Approximate values from a learned model for possibly hypothetical materials (not first-principles results)

ML-r2SCAN+rVV10 with HSE06 band edges run on Al₃Sc (111)/CaCO₃ (101̄4) interface finished: Schottky barrier height for electrons = 2.92 eV
ML-r2SCAN+rVV10 with HSE06 band edges run on Sc (0001)/KCl (001) interface finished: Schottky barrier height for electrons = 1.07 eV